# Output of a DFT surrogate for possibly hypothetical materials (not simulated directly)

We ran ML-r2SCAN with HSE06 band edges on Fe at the Sc position in SrSc2Hf2O8 (space group C2/c) (remark: further charges may be stable) and found that its (0/1-) level relative to the valence band maximum is 3.6 eV.
When Mg at the In position in In2O3 (indium sesquioxide) (space group Ia-3) is calculated with ML-r2SCAN meta-GGA (remark: further charges may be stable), the (0/1-) level relative to the valence band maximum is 0.9 eV.